Estimates from a network trained on simulations for known or invented materials (not simulated directly)

We ran ML-r2SCAN with HSE06 band edges on Mg on Cu's site in Cu2AlGaO4 [P-3m1] (remark: further charges may be stable) and found that its charge-state transition level (+1/0) referenced to the VBM is 2.54 eV.
We ran ML-DFT-HSE06 on Cl$_{O}$ in BaSr$_2$O$_3$ [Immm] (remark: further charges may be stable) and found that its charge-state transition level (+1/0) referenced to the VBM is 3.98 eV.
When C$_{16}$H$_{15}$NOS [P1] is calculated with ML-r2SCAN+rVV10, the ΔH$_f$ is -0.05 eV atom⁻¹.
We ran ML-DFT-r2SCAN on PbYbF$_7$ [P2$_1$] and found that its estimated energy band gap is 0.94 eV.
We ran an ML model of the study of adsorption in HSE06 (starting from r2SCAN's structures) on Sc$_3$Ge$_2$SbTe$_8$ (20$\bar{7}$) [C2/m] and found that its adsorption energy E$_{ads}$ of O at the HSE06 level is 0.42 eV.
We ran ML-DFT-r2SCAN on Ca$_2$ZnP$_2$ (113) [P$\bar{4}$m2] and found that its ionisation energy is 3.57 eV.
When a-C$_{70}$Fe$_{13}$Co$_9$H$_8$ (density 2.664 g/cm³) is calculated with ML-r2SCAN+rVV10 (remark: a learned potential made the glass), the Young's modulus of elasticity is 349 GPa.
We ran ML-DFT-HSE06 on Li2Cr2TiS6 [C2/m] and found that its estimated energy band gap is 1.70 eV.
We ran ML-DFT-r2SCAN on amorphous 30.7Al$_2$O$_3$–60.1SiO$_2$–9.2TiO$_2$ (mol%) (remark: a learned potential made the glass) and found that its zero-frequency dielectric constant is 6.22.
We ran ML-HSE06+SOC on a GaAsSb (Sb content 62.5%)/InAlP (In content 68.75%) heterostructure, (001) orientation, at the in-plane lattice constant of GaAs (remark: this method failed a lab check) and found that its ΔE$_v$ (GaAs$_{0.375}$Sb$_{0.625}$ relative to In$_{0.6875}$Al$_{0.3125}$P) is 1.34 eV.
We ran ML-r2SCAN+rVV10 on a-Ge$_{17}$Zr$_{24}$Se$_{27}$Te$_{32}$ (remark: a learned potential made the glass) and found that its ρ is 5.31 g cm⁻³.
When K$_3$Bi$_4$Sb$_8$F$_{39}$ [P2$_1$] is calculated with ML-DFT-r2SCAN, the electron band mass is 3.3 mₑ.
When Zr$_6$SiAs$_2$ [P$\bar{6}$2m] is calculated with ML-DFT-r2SCAN, the intraband plasma frequency is 1.95 eV.
When LiInSeS [P3m1] is calculated with ML-DFT-r2SCAN (remark: without LO-TO splitting), the highest optical phonon frequency at Γ is 386 cm-1.
When La$_2$Y$_3$S$_4$ [C2/m] is calculated with ML-r2SCAN+rVV10 (remark: without LO-TO splitting), the highest optical phonon frequency at Γ is 289 cm-1.
We ran ML-r2SCAN+rVV10 on amorphous P54Si46 oxynitride with 23% N (remark: a learned potential made the glass) and found that its formation energy per atom (E$_{form}$) is -2.17 eV atom⁻¹.